At the ML-r2SCAN+rVV10 level, cubic ScPt₃(100)/cubic SrS(100) (remark: this method failed a lab check) shows an ideal work of separation of 1.4 J/m2. At the ML-DFT (r2SCAN) level, Rb3PaS4 (Cmmm) shows a me* of 8 mₑ. At the ML-DFT (r2SCAN) level, the (01-18) surface of W4CrCo6Si (R-3m) shows a surface energy per unit area of 3.1 J/m2. At the ML-DFT (r2SCAN) level, Ag₂Sr₄(O₂)₅ (100) (No. 15) shows an ionization energy of 4.4 eV. According to ML-DFT (r2SCAN), LiRhS₂ (No. 166) has a predicted band gap Eg of 1.2 eV. At the ML-r2SCAN+rVV10 level, NiGa₂S₄ (No. 5) shows a lattice contribution to the thermal conductivity at 300 K (directional average, single isotope per element, r2SCAN + BTE) of 12 W/m-K. According to ML-r2SCAN+rVV10 with HSE06 band edges, Pnma GdAlO3(100) on Fd-3m MgSc2S4(110) (remark: 4f levels left out) has a valence band offset of the film with respect to the substrate of -1.7 eV. According to an ML model of a learned potential, glassy Ge₀.₇₉Sc₀.₁₆La₀.₀₅O₀.₉₅N₀.₆₃ has a mass density ρm of 4.2 g/cm^3.